Machine-learning estimates for real and hypothetical materials:

With ML-DFT-r2SCAN, we obtain for a monoclinic ZrNb2WMoO13(110) slab (No. 6) a surface energy of 0.8 J/m².

Calculations on orthorhombic LiCuAlBS4 (No. 17) with ML-r2SCAN+rVV10 yield a shear modulus of 40 GPa.

Calculations on RhIr2 (Pnma) with ML-DFT-r2SCAN yield a phonon-limited resistivity at 300 K of 10 μΩ cm.

Calculations on monoclinic Mg8Cd8OTe3S12 (No. 5) with ML-DFT-r2SCAN yield an electronic permittivity by r2SCAN of 5.0.

Calculations on amorphous Fe65P17C6Ta12 with ML-DFT-r2SCAN (remark: a learned potential made the glass) yield a density of 8.7 g/cm³.

Calculations on the (100) surface of SiSnTe4 (Pnnm) with ML-r2SCAN+D4 yield a surface energy of 0.2 J/m².

With ML-r2SCAN+rVV10 with HSE06 band edges, we obtain for an Al substitutional on Ge (AlGe) in orthorhombic GeSe2 (No. 43) (under the most favorable growth conditions for the defect) (remark: further charges may be stable) a formation energy with Fermi level in mid gap of 0.3 eV.

With ML-HSE06 + SOC, we obtain for the InAs–GaAsSb (25% Sb) heterointerface, strained to GaP (001) (remark: this method failed a lab check) an electron barrier from the first layer into the second of 0.7 eV.

With ML-DFT-r2SCAN, we obtain for a rhombohedral Ca2BiNbO6(11-20) slab (No. 148) an ionization energy of 5.8 eV.

Calculations on trigonal Cu2GeP2 (No. 164) with ML-DFT-r2SCAN yield a formation energy of 0.0 eV per atom.

With ML-DFT-r2SCAN, we obtain for a dilute Te solute in Zr (P63/mmc) a heat of solution from its element of -1.1 eV.

Calculations on Mn in Ti at 900 K with ML-DFT-r2SCAN yield a free energy of segregation to grain boundaries of -0.2 eV.

With ML-DFT-r2SCAN, we obtain for crystalline Ta3W on amorphous ZrO2 (remark: a learned potential made the glass; this method failed a lab check) an effective work function of 3.7 eV.

With ML-r2SCAN+rVV10, we obtain for amorphous Ge64Ta36 oxide (remark: a learned potential made the glass) a formation energy of -2.2 eV/atom.

With ML-DFT-r2SCAN, we obtain for Zr2SiZn5 (I4/mmm) a formation energy of -0.3 eV per atom.

With ML-DFT-HSE06, we obtain for MgFeTi2O6 (C2/c) an electronic permittivity of 4.1.

Calculations on monoclinic LiSrBiMoO6 (No. 11) with ML-DFT-r2SCAN yield a shear modulus of 21 GPa.

Calculations on the (0001) surface of Y3Al2Te (P63/mmc) with ML-DFT-r2SCAN yield a surface energy of 0.8 J/m².

With ML-DFT-r2SCAN, we obtain for a Re gate on a-HfO2 (remark: a learned potential made the glass; this method failed a lab check) an effective work function of 4.1 eV.

Calculations on tetragonal MoCoGa (No. 107) with ML-DFT-r2SCAN yield an estimated band gap of 0.0 eV.

Calculations on triclinic B2HfO5 (No. 2) with ML-DFT-r2SCAN yield an electronic permittivity of 3.4.

With an ML model of a learned potential, we obtain for amorphous Si0.49La0.45Ti0.06O0.888N0.592 a density of 4.7 g/cm³.

Calculations on a triclinic Sc3Ti10PtO26(111) slab (No. 2) (from the bulk band edges) with ML-DFT-HSE06 yield an ionization energy of 6.8 eV.

With an ML model of a dielectric-dependent hybrid + SOC, we obtain for the β-(Al0.375Ga0.625)2O3–β-Al0.5In0.5GaO3 heterointerface, strained to β-Al0.25Ga1.75O3 (−201) (remark: this method failed a lab check) an electron barrier from the first layer into the second of -0.5 eV.